# Properties predicted by machine learning for possibly hypothetical materials

F2GeAs (P4/mmm)
functional: ML-DFT-r2SCAN
interband ε2 (3 eV): 1.56

C21H21ClO3Sn (R3)
functional: ML-r2SCAN+rVV10
hole mass (in the ab plane): 16.5 m_e

film of CrN (100) on cubic GaN (111)A
functional: ML-r2SCAN+rVV10 with HSE06 band edges
conduction offset (film less substrate): -0.54 eV

Y5Ir2Bi (I4/mcm)
functional: ML-DFT-r2SCAN
bulk over shear modulus: 3.02

SbPO4 (P21/m), (102) slab
functional: ML-DFT-r2SCAN
estimated gap at face: 4.01 eV

K3Mn3Cr4Fe2O14 (Cmcm)
functional: ML-r2SCAN shifted to the HSE06 gap
refractive index at long wavelengths: 2.05

SrCoSb2 (Cmmm)
functional: ML-r2SCAN+rVV10
volume: 25.1 Å³ per atom

Hf3VC4 (P1)
functional: ML-DFT-r2SCAN
states at Fermi level with spin-orbit coupling: 0.263 per eV per atom